Surrogate-model predictions

Calculations on a perovskite KMgH3(100)/orthorhombic SiS2(010) stack with surrogate r2SCAN+rVV10 yield a W_sep of 0.2 J/m^2.
Calculations on a hexagonal AlN(11-20)/rhombohedral MgB9N(0001) stack with surrogate r2SCAN+rVV10 yield a W_sep of 2.4 J/m^2.
With surrogate r2SCAN+rVV10, we obtain for a cubic LaMg2(111)/hexagonal Nd(0001) stack a W_sep of 1.7 J/m^2.
Calculations on Fm-3m Ir(110) on Ibam SiS2(010) with surrogate r2SCAN+rVV10 (remark: this method failed a lab check: work of separation) yield a W_sep of 1.3 J/m^2.
With surrogate r2SCAN+rVV10, we obtain for a bcc Ta(111)/tetragonal SrNb4O6(001) stack a W_sep of 2.4 J/m^2.
Calculations on R-3m LiRhO2(0001) on Pnma LaGaO3(110) with surrogate r2SCAN+rVV10 yield a W_sep of 1.3 J/m^2.
With surrogate r2SCAN+rVV10, we obtain for a tetragonal SrMoO4(101)/orthorhombic AlInN2(010) [wurtzite (10-10)] stack a W_sep of 0.9 J/m^2.
With surrogate r2SCAN+rVV10, we obtain for Cmcm YGe3(010) on I41/amd In2S3(001) (remark: this method failed a lab check: work of separation) a W_sep of 2.1 J/m^2.
Calculations on Im-3m W(110) on R-3c Ga2O3(10-11) with surrogate r2SCAN+rVV10 (remark: this method failed a lab check: work of separation) yield a W_sep of 2.8 J/m^2.
With surrogate r2SCAN+rVV10, we obtain for Pm-3m LaPd3(100) on P4/nmm BiOCl(001) (remark: this method failed a lab check: work of separation) a W_sep of 0.8 J/m^2.
With surrogate r2SCAN+rVV10, we obtain for Pt(111) on Sr2TiO4(001) (K2NiF4 structure) (remark: this method failed a lab check: a work of adhesion's change between two substrates) a W_sep of 1.2 J/m^2.
Calculations on a C15 NdPt2(111)/tetragonal Hf2Si(001) stack with surrogate r2SCAN+rVV10 yield a W_sep of 3.7 J/m^2.
Calculations on a cubic ZrB12(110)/B2 YAg(110) stack with surrogate r2SCAN+rVV10 yield a W_sep of 3.6 J/m^2.
With surrogate r2SCAN+rVV10, we obtain for Fm-3m Ag(110) on R-3m KPrO2(0001) (remark: this method failed a lab check: work of separation) a W_sep of 0.5 J/m^2.
With surrogate r2SCAN+rVV10, we obtain for a rutile RuO2(100)/trirutile MgSb2O6(100) stack (remark: this method failed a lab check: work of separation) a W_sep of 3.3 J/m^2.
With surrogate r2SCAN+rVV10, we obtain for Cr(110) on a CoSi(001) substrate (remark: this method has passed no lab check, and failed one on pairs that react) a W_sep of 4.1 J/m^2.
Calculations on Pt(001) on a Ta-terminated Ta2N(10−11) substrate with surrogate r2SCAN+rVV10 (remark: this method has passed no lab check, and failed one on pairs that react) yield a W_sep of 6.1 J/m^2.
Calculations on Pm-3m YPt3(100) on Fm-3m ThN(100) with surrogate r2SCAN+rVV10 yield a W_sep of 3.7 J/m^2.
With surrogate r2SCAN+rVV10, we obtain for P21212 Pd7Se4(010) on P-6m2 ZrTe(10-11) a W_sep of 2.9 J/m^2.
Calculations on a cubic FeRh(100)/cubic InP(100) stack with surrogate r2SCAN+rVV10 (remark: this method failed a lab check: work of separation) yield a W_sep of 2.8 J/m^2.
With surrogate r2SCAN+rVV10, we obtain for an orthorhombic FeAl6(111)/monoclinic TiO(001) stack a W_sep of 2.2 J/m^2.
With surrogate r2SCAN+rVV10, we obtain for Os(0001) on MoSi-ended Mo3Si(001) (A15 structure) (remark: this method has passed no lab check, and failed one on pairs that react) a W_sep of 4.9 J/m^2.
Calculations on Al(001) on a Ta-terminated Ta2B(001) substrate with surrogate r2SCAN+rVV10 (remark: this method has passed no lab check, and failed one on pairs that react) yield a W_sep of 3.7 J/m^2.
With surrogate r2SCAN+rVV10, we obtain for a hexagonal Ru(0001)/tetragonal TaAs(103) stack a W_sep of 3.4 J/m^2.
With surrogate r2SCAN+rVV10, we obtain for an orthorhombic NbB(001)/orthorhombic Pd2B(010) stack a W_sep of 3.6 J/m^2.
With surrogate r2SCAN+rVV10, we obtain for P4/nmm SnO(001) on Fm-3m NaBr(100) a W_sep of 0.2 J/m^2.
Calculations on a hexagonal MoS2(0001)/trigonal SnS2(0001) stack with surrogate r2SCAN+rVV10 yield a W_sep of 0.3 J/m^2.
Calculations on P213 CoSi(110) on I4/mcm SrS2(001) with surrogate r2SCAN+rVV10 (remark: this method failed a lab check: work of separation) yield a W_sep of 1.9 J/m^2.
Calculations on a cubic CsCl(100)/ilmenite-type CaSnO3(10-14) stack with surrogate r2SCAN+rVV10 yield a W_sep of 0.6 J/m^2.
With surrogate r2SCAN+rVV10, we obtain for a fcc Cu(110)/orthorhombic Ca2Sn(100) stack (remark: this method failed a lab check: work of separation) a W_sep of 1.8 J/m^2.
With surrogate r2SCAN+rVV10, we obtain for Fm-3m NbN(100) on Pm-3m FeCo(110) a W_sep of 2.8 J/m^2.
With surrogate r2SCAN+rVV10, we obtain for Fm-3m Ag(100) on Cmcm NiB(111) a W_sep of 2.3 J/m^2.